| Formula | Symmetry | System | Method | Remark | Result |
|---|---|---|---|---|---|
| amorphous Sn32Ge30As5Se33 | - | - | ML-r2SCAN with HSE06's shift | a learned potential made the glass; this method failed a lab check | estimated Tauc gap energy E_T 0.36 eV |
| Bi2Te3(0001)/KAs(001) heterojunction | - | - | ML-r2SCAN+rVV10 with HSE06 band edges | - | E_v(film) - E_v(substrate) -0.92 eV |
| ZrO2–crystalline Zr3YN4 interface | - | - | ML-DFT (r2SCAN) | a learned potential made the glass; this method failed a lab check | EWF 3.41 eV |
| Ba5SrGeBiAt4Au | P-1 | La on Ba's site, in the growth that favours it most | ML-r2SCAN with HSE06 band edges | further charges may be stable | ΔH_f (E_F = E_VBM + E_g/2) 0.22 eV |
| amorphous In63Ge25Mg12 oxide | - | - | ML-r2SCAN+rVV10 | a learned potential made the glass | formation energy per atom -1.89 eV/atom |
| (1 1 0)-oriented ZrSi2O6 surface | C2/c | - | ML-DFT (PBEsol) | - | IP 7.19 eV |
| Ag2ZnSiSe4 | P-6 | - | ML-DFT (r2SCAN) | - | average LTC at 300 K excluding isotope scattering, from r2SCAN Boltzmann transport calculations 0.59 W/mK |
| amorphous Al39Ta16Te45 | - | - | ML-DFT (r2SCAN) | a learned potential made the glass | static dielectric constant 14.9 |
| Rb3La9Ga2Ag6Sb6P8 | P-3m1 | - | ML-r2SCAN+rVV10 | - | shear modulus G 29.3 GPa |
| Rb2AlZn6F19 | C2/m | - | ML-DFT (r2SCAN) | - | estimated E_gap 0.00 eV |
| 4H SiC(11-20)/BaCu4S3(011) heterojunction | - | - | ML-r2SCAN+rVV10 with HSE06 band edges | - | E_v(film) - E_v(substrate) -0.81 eV |
| Ga6O11 | P-1 | - | ML-r2SCAN+U, with HSE06's ε∞ | - | ε(0) 12.0 |
| CsNdTeSe | R3m | - | ML-DFT (r2SCAN) | - | hole effective mass 0.68 mₑ |
| amorphous Ta14Sb46Se40 | - | - | ML-r2SCAN+rVV10 | a learned potential made the glass | ρ 6.30 g cm⁻³ |
| Cd(0001)–rutile-type GeO2(110) interface | - | - | ML-r2SCAN+rVV10 | this method failed a lab check | work of separation (WoS) 0.87 J/m² |
| Mn2ZrTaO8 | Cmmm | neutral oxygen-site vacancy, O-rich limit | ML-r2SCAN+U | - | defect formation energy 2.49 eV |
| (1 1 0)-oriented RhCuZn4 surface | Cmcm | - | ML-DFT (r2SCAN) | - | E_ad of H using r²SCAN -0.21 eV |
| (01-15)-oriented Ce2La2UO10 surface | R-3m | - | ML-DFT (r2SCAN) | - | IP 6.24 eV |
| amorphous Ga54Co27B19 | - | - | ML-DFT (r2SCAN) | a learned potential made the glass | formation energy per atom 0.03 eV/atom |
| (1 7 2)-oriented TlIn2F7 surface | Imm2 | from the bulk band edges | ML-r2SCAN+rVV10 | - | IP 8.34 eV |
| Sr4Zr3TiO12 | I4mm | migration of the strontium vacancy, ion charge: 2, path: the easiest | ML-r2SCAN on a learned potential's paths | - | migration energy ΔE_m 3.01 eV |
| KLaMo2O8 | P-3m1 | - | ML-DFT (r2SCAN) | - | electronic contribution to the dielectric constant 2.86 |
| SnIn2Zr | Cmc21 | - | ML-DFT (r2SCAN) | - | estimated E_gap 0.00 eV |
| (1 1 0)-oriented NaTa2GaO6 surface | Pbcn | from the bulk band edges | ML-DFT (r2SCAN) | - | IP 5.53 eV |
| Nd2PdPb | I4/mmm | neutral lead-site vacancy, Pb-rich limit | ML-DFT (r2SCAN) | - | defect formation energy 2.10 eV |
| KCuMn2Te2Se | P63mc | - | ML-HSEsol | - | formation energy -0.80 eV/atom |
| Mn3SiAg6Ge2S12 | I-42m | - | ML-hybrid DFT (HSE06) | - | estimated E_gap 2.18 eV |
| junction between Ga0.625In0.375P and AlAs, pseudomorphic on AlAs0.6875P0.3125(001) | - | - | ML-HSE06 + SOC | this method failed a lab check | E_c(second layer) - E_c(first layer) -0.20 eV |
| Ca3V2H4Si2O8 | I-42d | - | ML-DFT (r2SCAN) | - | ε(0) 10.7 |
| Fm-3m Pt(100) on Immm LiC(101) | - | - | ML-r2SCAN+rVV10 | this method failed a lab check | work of interfacial separation 1.93 J/m² |
| CaAg(010) on trigonal GeO2(10-10), lattice match 2 | - | - | ML-r2SCAN+rVV10 with HSE06 band edges | this method failed a lab check | electron Schottky barrier 0.79 eV |
| ReTc2Si | P4/mmm | - | ML-DFT (r2SCAN) | - | shear modulus G 137 GPa |